Neural-network predictions for possibly hypothetical materials (not first-principles results):

I4/m Hf5Te4 (110) deposited on P6_3/mmc C (0001) | ML-r²SCAN+rVV10 (remark: this method failed a lab check) | work of separation (WoS) 0.4 J/m²
Y10BiSb3S3O21 [C2] | ML-DFT (r2SCAN) | electron effective mass 1.1 m₀
RbLi2Au3Sb2 [R-3m] | ML-r²SCAN+rVV10 | predicted band gap 0.0 eV
Na4SrO6 [Cc] | ML-DFT (r2SCAN) (remark: without LO-TO splitting) | top zone-centre optical mode 879 cm^-1
amorphous Ge25Sn19Te27Se29 | ML-r²SCAN with HSE06's shift (remark: a learned potential made the glass; this method failed a lab check) | predicted Tauc gap 0.7 eV
Pnma SrRuO3 (010)/P-3m1 CaMg2Sb2 (0001) | ML-r²SCAN+rVV10 with HSE06 band edges (remark: this method failed a lab check) | n-type SBH 1.1 eV
KBaSc6N2 [C222] | ML-DFT (r2SCAN) | predicted band gap 0.0 eV
I4/mmm TiAl3 (112)/F-43m InAs (110) | ML-r²SCAN+rVV10 with HSE06 band edges (remark: this method failed a lab check) | n-type SBH -0.4 eV
amorphous silicon-tellurium-selenium (18 at.% Si, 70 at.% Te and 12 at.% Se) | ML-r²SCAN+D3 (remark: a learned potential made the glass) | predicted Eg (without band tails) 1.2 eV
Zr3Co2Si7 [P2/m] | ML-DFT (r2SCAN) | bulk modulus 154 GPa
P2(TeO3)2(TeO4) [C2/c], (310) facet, from the bulk band edges | ML-hybrid DFT (HSE06) | valence band maximum below the vacuum level 7.7 eV
YP [P-6m2] | ML-DFT (r2SCAN) | formation energy per atom -1.6 eV atom⁻¹
Sr5FeSb3 [P63/mcm], (11-20) surface | ML-r²SCAN+rVV10 | workfunction 2.7 eV
MgBeSi2Ag4S8 [P31m] | ML-DFT (r2SCAN) | bulk modulus 67 GPa
Ti6Cr6Ga9C11 [Cmc2_1] | ML-DFT (r2SCAN) | shear modulus 102 GPa
Mg4CoO5 [P-1] | ML-r²SCAN+U | formation energy per atom -2.7 eV atom⁻¹